Predictions of a model fitted to DFT for known or invented materials.

MnZrS3 [P2_1/m, #11] by ML-r2SCAN and r2SCAN+rVV10 -> static dielectric constant ε0 22.7
HfTi3P2 [I4mm], Hf and Ti on each other's sites, charge: 0 by ML-DFT-r2SCAN -> swap energy ΔE_swap for two nearby atoms 0.08 eV
Sb2O5 [Pbam, #55] by ML-DFT-r2SCAN -> shear modulus 85 GPa
NbPtSi [Pnma, #62], Nb_Pt–Pt_Nb double antisite, charge: 0 by ML-DFT-r2SCAN -> swap energy ΔE_swap for two nearby atoms 1.95 eV